Surrogate-model predictions for known or invented materials (not calculations):

When Ca5O4 (P63mc, No. 186) is calculated with ML-r²SCAN+U, the formation energy is -2.78 eV atom⁻¹.

We ran ML-DFT (r2SCAN) on VPdGe2 (Pmmn) and found that its plasma frequency is 2.68 eV.

When CsCrSnS4 (Pm, No. 6) is calculated with ML-DFT (r2SCAN), the high-frequency dielectric constant ε∞ (r2SCAN) is 5.67.

When the Cu2ZnGeS4(001) [I-42m]/Rb2HgO2(001) [I4/mmm] interface is calculated with ML-r²SCAN+rVV10 with HSE06 band edges, the valence band offset of Cu2ZnGeS4 with respect to Rb2HgO2 is 1.18 eV.

We ran ML-DFT (r2SCAN) on Co25Si9 (P-3, No. 147) and found that its plasma frequency is 2.80 eV.

When Ba24Bi15TaO64 (R3m, No. 160) is calculated with ML-hybrid DFT (HSE06), the predicted VBM–CBM gap is 2.78 eV.

When CuGa3O6 (P-1, No. 2) is calculated with ML-DFT (r2SCAN), the ε∞ is 5.44.

When the GaN–Ga0.625In0.375N heterointerface on a (0001) GaN substrate is calculated with ML-HSE06 + SOC (remark: this method failed a lab check), the valence band offset of GaN with respect to In0.375Ga0.625N is -0.41 eV.

When KScTi2O6 (Pmc21, No. 26) is calculated with ML-PBE0, the ε∞ is 4.34.

When Bi2ZnF12 (R-3, No. 148) is calculated with ML-DFT (r2SCAN) (remark: without LO-TO splitting), the top zone-centre optical mode is 602 cm^-1.

We ran ML-r²SCAN+rVV10 on Ba5Te4S (Immm, No. 71) and found that its formation energy is -2.16 eV atom⁻¹.

We ran ML-r²SCAN+U+rVV10 on MgAu2O4 (I41/amd, No. 141) and found that its formation energy is -0.94 eV atom⁻¹.

When Zn2I5H (Pmma, No. 51) is calculated with ML-r²SCANh (remark: without LO-TO splitting), the top zone-centre optical mode is 1531 cm^-1.

We ran ML-r²SCAN+rVV10 with HSE06 band edges on the ScSb(100) [Fm-3m]/SrTiO3(110) [Pm-3m] interface (remark: this method failed a lab check) and found that its φBn is 0.10 eV.

We ran ML-hybrid DFT (HSE06) on BaSrRu2O8 (R-3) and found that its predicted VBM–CBM gap is 2.67 eV.

When the LiPd(0001) [P-6m2]/BAs(111)A [F-43m] interface, fit 2 is calculated with ML-r²SCAN+rVV10 with HSE06 band edges (remark: this method failed a lab check), the φBn is 1.29 eV.

When the Ge–a-Si0.8Hf0.2O2 interface is calculated with ML-r²SCAN with hybrid band edges (remark: a learned potential made the glass; this method failed a lab check), the electron tunneling barrier is 4.17 eV.

We ran ML-r²SCAN with HSE06 band edges on interstitial copper (Cu_{i}) in LuCu2ScO4 (P-3m1, No. 164) (Δμ at the growth limit of lowest defect ΔHf) (remark: further charges may be stable) and found that its energy of defect formation with the Fermi level at the gap centre is 2.08 eV.

When Cs2RbIrF6 (Pccn, No. 56) is calculated with ML-hybrid DFT (HSE06), the predicted VBM–CBM gap is 4.64 eV.

We ran ML-r²SCAN+rVV10 on S0.56Ge0.19P0.15Ag0.1 glass (remark: a learned potential made the glass) and found that its dens. is 3.34 g/cc.

We ran ML-r²SCAN0 on HfTiO4 (C2/m, No. 12) and found that its εs is 20.5.

When YInBa4Ga2 (P-6m2, No. 187) is calculated with ML-DFT (r2SCAN), the formation energy is -0.37 eV atom⁻¹.

We ran ML-DFT (r2SCAN) on YNi5 on top of InAs(100) and found that its γ_int is 0.04 J/m².

We ran ML-hybrid DFT (HSE06) on the hydrogen interstitial (H_{i}) in Rb2Pd3Se4 (Fddd, No. 70) (remark: further charges may be stable) and found that its ε(0/1+) − Ev is 0.96 eV.